Surrogate-model predictions

compound  functional  remark  interfacial work of separation [J/m^2]
FePt(001)/PtS2(0001) interface  ML-estimated r²SCAN+rVV10  this method failed a lab check: work of separation  2.32
ZnIn2Te4(100)/InGaSb2(001) [zincblende (100)] interface  ML-estimated r²SCAN+rVV10  -  0.75
trigonal SiO2(10-10)/FeP2(001) interface  ML-estimated r²SCAN+rVV10  -  2.77
Zr(0001) on In2O3(110) (bixbyite structure)  ML-estimated r²SCAN+rVV10  this method failed a lab check: a work of adhesion's change between two substrates  3.98
R3m NiS(02-21) on Pm-3m SmRh(110)  ML-estimated r²SCAN+rVV10  -  2.61
MgPd(110)/BaTe3(001) interface  ML-estimated r²SCAN+rVV10  this method failed a lab check: work of separation  1.29
PdGa(100)/SiO2(001) [I-42d] interface  ML-estimated r²SCAN+rVV10  this method failed a lab check: work of separation  1.76
Na(110)/rock salt-type HfC(110) interface  ML-estimated r²SCAN+rVV10  this method has passed no lab check, and failed one on pairs that react  1.63